Predictions of a model fitted to DFT for real and hypothetical materials (not first-principles results).

Cs₂PbUS₄ in P2/m, #10
functional: ML-r2SCAN+rVV10
electron effective mass along [001]: 5.5 mₑ

Tl₂Ba₄Cu₂CdO₁₀ in I4/mmm, #139
functional: ML-r²SCAN
bandwidth of spin-wave excitations: 410 meV

CaZnFeF₇ in P2₁/c, #14
functional: ML-r2SCAN+U
elastic constant C44: 36.0 GPa

glassy Si₀.₅₄₂N₀.₄₅₈:H (28 at.% H, mass density 2.310 g cm⁻³)
functional: ML-r2SCAN+rVV10
remark: a learned potential made the glass; the potential biases the coordination
mean coordination: 3.5

glassy Hf-Ta-H (18 at.% Ta and 11 at.% H, balance Hf, mass density 2.311 g cm⁻³)
functional: ML-r2SCAN+rVV10
remark: a learned potential made the glass
mean bond distance: 2.624 Å

Sn₂DyBiO₆ in Fm3̄m, #225
functional: ML-r2SCAN shifted to the HSE06 gap
remark: 4f levels left out
predicted absorption threshold measured from the band-gap energy: 0.590 eV

Ca₃Rh(CN)₃ in P6₃/m, #176
functional: ML-r²SCAN
F_vib(298 K): 48 meV atom⁻¹

Li₂Hf₃Ta₉Nb₃Pt₄(112̄0) surface in P3m1, #156
functional: ML-r²SCAN
tensile surface stress τ averaged over in-plane directions: 2.31 N/m

In8AgSn2 in C2/m
functional: ML-r²SCAN
ε2 at 5 eV excluding the intraband (Drude) term: 1.66

Sr₃PF₃(2 1 0) surface in Pm3̄m, #221
functional: ML-r²SCAN
tensile surface stress τ averaged over in-plane directions: 0.29 N/m

RbSr2(N3)5 in I4/mmm
functional: ML-r²SCAN
predicted minimum vertical gap between the valence and conduction bands: 4.02 eV

ordered FrCaAl₀.₅Ga₀.₅F₆ in P2₁, #4
functional: ML-r2SCAN + SOC
VB spin splitting: 2.92 meV

Bi4O4IBr3 in P4mm
functional: ML-r2SCAN+rVV10
predicted minimum vertical gap between the valence and conduction bands: 2.23 eV

CaHgGe₄Ga₂ in R3̄m, #166
functional: ML-r²SCAN
lowest bulk plasmon energy: 13.6 eV

Cr₄SnTe₂Se in Imma, #74
functional: ML-r2SCAN+rVV10
ε2 at 0.5 eV excluding the intraband (Drude) term: 32.8

TlMnF3 in I4/mcm
functional: ML-r2SCAN+U
DOS effective mass m*_DOS (holes): 18.4 mₑ

LuAl₃(BO₃)₄ in R32, #155
functional: ML-HSE
n_max − n_min: 0.070

CoPtGa₂O₆ in R3̄m, #166
functional: ML-r2SCAN+U
zero-point energy: 70.3 meV atom⁻¹

Al5As3Se3 in Pmm2
functional: ML-r²SCAN
hole-polaron mass m_pol: 1.31 mₑ

Ti₃V₇Sb₃Se₁₆ in Cm, #8
functional: ML-r²SCAN
ε2 at 3 eV excluding the intraband (Drude) term: 10.5

Mo₃Fe in Fm3̄m, #225
functional: ML-r²SCAN
DOS-weighted average phonon frequency ωav: 189 cm-1

Ca₈RhZn₂ in C2/m, #12
functional: ML-r²SCAN
color coordinate L*: 81.9

CrFeNiGe₂ in I4̄m2, #119
functional: ML-r²SCAN
ρλ product along the best axis: 17.1 ×10⁻¹⁶ Ω m²

Gd₁₅ScCu₁₆O₄₈ in R3, #146
functional: ML-HSE
magnetization M: 0.033 Bohr magnetons per atom

Sr2GeGa4As3 in P-4m2
functional: ML-r²SCAN
lowest bulk plasmon energy: 14.0 eV

Cu₂PdBr₄ in I4/m, #87
functional: ML-r2SCAN + SOC
α (VB spin splitting): 0.0000 eV Å

Al7VO12 in R3
functional: ML-r2SCAN+U
magnetization M: 0.028 Bohr magnetons per atom

Y₂ScMgC in P4/mmm, #123
functional: ML-r²SCAN
longitudinal sound velocity vL: 6.24 km s⁻¹

Ca₅NbN₅ in Pbcm, #57
functional: ML-r2SCAN shifted to the HSE06 gap
double refraction at long wavelengths: 0.032

Ge₇Ag₁₃ in P3̄m1, #164
functional: ML-r²SCAN
ε2 at 3 eV excluding the intraband (Drude) term: 9.0

NpPbSe₂ in P6₃mc, #186
functional: ML-r2SCAN+rVV10
electron eff. mass (ab plane): 4.4 mₑ

Hf₅Th₅Ir₁₂Rh₈ in F4̄3m, #216
functional: ML-r²SCAN
degree of spin polarization of the current: 5 %